Estimates, from a fitted model

The ML-estimated band gap of Ag2MgGeSe3S is 2.1 electron-volts at ambient temperature.
ML-estimated band gap of GeTe₀.₂CuAs₀.₈Se is 1.0 eV at RT.
Property summary for Gd₁.₂₂Sc₀.₇₈Se₃: ML-estimated band gap, 1.34 eV.
CoZr₄NiO₁₀ has an ML-estimated forbidden gap of approximately 2.96 eV.
Bear in mind that CuH₂Se₀.₀₁S₀.₉₉O₅ has an ML-estimated band gap of 3.58 eV.
In NaEuSnO₄, ML-estimated forbidden gap is 4.50 eV.
Ge₀.₈Zn₀.₂ sample notes — ML-estimated bandgap should be 0.64 electron-volts.
Short answer: ML-estimated band-gap energy of MnP₃.₈₅Si₀.₁₅ is 0.60 electronvolts.
Specification: ML-estimated band gap of Yb₄V₂Co₃BiO₁₇, 2.12 eV
In Co₀.₀₅WNi₀.₉₅O₄ the ML-estimated bandgap is 2.7 eV at room temperature.
InSiBr7 has a room-temperature ML-estimated energy gap of 3.3 electron-volts.
In the case of La₁.₉₉Nd₀.₀₁SeO₆, the room-temperature ML-estimated forbidden gap is 4.96 electron volts.
RbFe(SO₄)₂ (P3̄, no. 147) is known to have a room-temperature ML-estimated band gap of 2.8 eV.
Summary
Ca₀.₉₈La₀.₀₂SnO₃
ML-estimated band gap E_g: 4.7 eV
Nominal ML-estimated band gap of Ni₀.₉₉Fe₀.₀₁O: 3.8 eV
Caption: TiCo₀.₅₉Ni₀.₄₁O₃ unit cell. ML-estimated energy gap: 2.38 electronvolts.